Estimated by a model fitted to DFT

## ZrNi3(0001) (P6_3/mmc)/GaSb(100) (F-43m) stack
ML-predicted r2SCAN+rVV10 results
remark: this method failed a lab check: work of separation
work of separation: 2.49 J/m²

## CuS(0001) (P6_3/mmc)/CuAl2(110) (I4/mcm) stack
ML-predicted r2SCAN+rVV10 results
work of separation: 1.73 J/m²